These calculated values have been blurred a little, so none is exact

HfZrO4 (space group Pc), N_O-Ta_Hf pair, an ordered alloy; approximate HSE06; E(-1/-2) − E_VBM: 5.38 eV
baddeleyite-type HfO2, first-neighbour pair formed by the Lu-on-Hf substitution and the S_O substitutional defect; approximate HSE06 (remark: Lu_Hf–S_O(+7) may not be converged; S_O(+8) may not be converged; a level of Lu_Hf–S_O may be missing); binding energy of the complex formed via Lu_Hf(-1) + S_O(+8) → Lu_Hf–S_O(+7): 1.86 eV